Surrogate-model predictions

Ni(001) on SnO2(100) (rutile structure) was studied in surrogate r2SCAN+rVV10 (remark: this method failed a lab check: a work of adhesion's change between two substrates), where its separation work equals 2.16 J/m2.

Within surrogate r2SCAN+rVV10, CrSb(0001) (P6_3/mmc) on a Mg(0001) (P6_3/mmc) substrate is found to have an ideal work of separation (W_sep) of 1.39 J/m2.

Within surrogate r2SCAN+rVV10, YGe3(001) (Cmcm) on a LaPd3(100) (Pm-3m) substrate is found to have an ideal work of separation (W_sep) of 3.26 J/m2.

TaN(10-10) (P-6m2) on a Ti(10-10) (P6_3/mmc) substrate was studied in surrogate r2SCAN+rVV10, where its ideal work of separation (W_sep) equals 4.19 J/m2.

Within surrogate r2SCAN+rVV10, HoTe(100) (Fm-3m) on a Gd3GaO6(110) (Cmc2_1) substrate (remark: this method failed a lab check: work of separation) is found to have an ideal work of separation (W_sep) of 0.93 J/m2.

Within surrogate r2SCAN+rVV10, Y3Ge5(001) (Fdd2) on a Cu3Au(110) (Pm-3m) substrate is found to have an ideal work of separation (W_sep) of 2.39 J/m2.

Within surrogate r2SCAN+rVV10, Cd(10-10) (P6_3/mmc) on an Ir(111) (Fm-3m) substrate is found to have an ideal work of separation (W_sep) of 3 J/m2.

YSi2(10-10) (P6/mmm) on a ZnIn2Se4(100) (I-4) substrate was studied in surrogate r2SCAN+rVV10 (remark: this method failed a lab check: work of separation), where its ideal work of separation (W_sep) equals 0.7 J/m2.

Within surrogate r2SCAN+rVV10, CdSnP2(101) (I-42d) on a HfSiO4(100) (I4_1/amd) substrate is found to have an ideal work of separation (W_sep) of 0.66 J/m2.

TaO2(110) (P4_2/mnm) on a NiAs(10-11) (P6_3/mmc) substrate was studied in surrogate r2SCAN+rVV10, where its ideal work of separation (W_sep) equals 1.35 J/m2.

Within surrogate r2SCAN+rVV10, Hf5Te4(110) (I4/m) on a Pt(110) (Fm-3m) substrate is found to have an ideal work of separation (W_sep) of 3.21 J/m2.

Fd-3m ScNi2(110) on Fm-3m Rh2P(110) was studied in surrogate r2SCAN+rVV10, where its ideal work of separation (W_sep) equals 4.13 J/m2.